# Learned estimates of DFT results for possibly hypothetical materials (not calculations)

With ML-DFT-HSE06, we obtain for ZnBeSi2N4 in I-4 a predicted least direct gap of 4.95 eV.
With ML-r²SCAN+rVV10, we obtain for triclinic In2P4S13 in P-1 a predicted least direct gap of 2.32 eV.
With ML-DFT-HSE06, we obtain for triclinic Eu3AuO6 in P-1 a predicted least direct gap of 2.74 eV.
With ML-DFT-HSE06, we obtain for rhombohedral Sr2AlRuO6 in R-3m a predicted least direct gap of 2.46 eV.
With ML-DFT-HSE06, we obtain for triclinic MgSO4·4H2O in P1 a predicted least direct gap of 7.10 eV.
Calculations on ThS2 in P-3m1 with ML-DFT-HSE06 yield a predicted least direct gap of 3.64 eV.
With ML-DFT-r2SCAN, we obtain for KIn2TaO6 in R-3 a predicted least direct gap of 3.71 eV.
Calculations on Li2Se in P21/c with ML-DFT-HSE06 yield a predicted least direct gap of 4.05 eV.
Calculations on monoclinic Ag2CuGeO4 in C2/m with ML-r²SCAN+U yield a predicted least direct gap of 1.16 eV.
Calculations on monoclinic Ca3(TeO3)2Cl2 in C2/m with ML-DFT-HSE06 yield a predicted least direct gap of 5.00 eV.
Calculations on rhombohedral K6HfZrSc6Se16 in R-3m with ML-DFT-r2SCAN yield a predicted least direct gap of 1.53 eV.
With ML-DFT-r2SCAN, we obtain for Ge2O3F2 in P-1 a predicted least direct gap of 2.55 eV.
Calculations on KSr3Ce3PaAs8 in R-3m with ML-DFT-r2SCAN yield a predicted least direct gap of 0.79 eV.
Calculations on monoclinic Sn2TiO(AsO4)2 in P2_1/c with ML-DFT-r2SCAN yield a predicted least direct gap of 2.26 eV.
With ML-r²SCAN+U, we obtain for trigonal TlCrAs2O7 in P-3m1 a predicted least direct gap of 3.15 eV.
With ML-DFT-HSE06, we obtain for triclinic Ce6PuP4O24 in P1 a predicted least direct gap of 2.77 eV.
Calculations on tetragonal ZnGa2HfN4 in I-42m with ML-r²SCAN+rVV10 yield a predicted least direct gap of 2.62 eV.
With ML-HSE06+D3, we obtain for orthorhombic BaMg2SGe in Pnma a predicted least direct gap of 0.64 eV.
With ML-DFT-HSE06, we obtain for triclinic PbBi4Tl2Mo3O15 in P1 a predicted least direct gap of 2.47 eV.
Calculations on monoclinic Cs2GaAlTe4 in C2 with ML-r²SCAN+rVV10 yield a predicted least direct gap of 2.19 eV.
With ML-DFT-HSE06, we obtain for tetragonal NaMg4V3O12 in I-42d a predicted least direct gap of 4.98 eV.
Calculations on orthorhombic LiNdUI8 in Pmmm with ML-r²SCAN+U (remark: 4f levels left out) yield a predicted least direct gap of 1.12 eV.
With ML-DFT-HSE06, we obtain for RaS(PO4)2 in C2/m a predicted least direct gap of 5.34 eV.
Calculations on monoclinic Ba2ScPaO6 in C2/m with ML-DFT-r2SCAN yield a predicted least direct gap of 3.76 eV.
Calculations on orthorhombic Hf4V2O13 in Ima2 with ML-r²SCAN+U yield a predicted least direct gap of 2.44 eV.
Calculations on monoclinic NbSe4 in C2/c with ML-r²SCAN+rVV10 yield a predicted least direct gap of 0.69 eV.
With ML-DFT-HSE06, we obtain for monoclinic AgNaSb2Se4 in C2 a predicted least direct gap of 0.96 eV.
Calculations on GaZrCl7 in Pmmn with ML-r²SCAN+U+rVV10 yield a predicted least direct gap of 3.80 eV.
With ML-DFT-r2SCAN, we obtain for AgTbS2 in Pnma (remark: 4f levels left out) a predicted least direct gap of 2.24 eV.
With ML-DFT-r2SCAN, we obtain for orthorhombic Ge2SnO6 in Imm2 a predicted least direct gap of 3.23 eV.
Calculations on tetragonal AlPSe4 in P-42c with ML-DFT-HSE06 yield a predicted least direct gap of 2.56 eV.
Calculations on monoclinic Ca2MnZrO6 in P2_1/c with ML-r²SCAN+U yield a predicted least direct gap of 2.52 eV.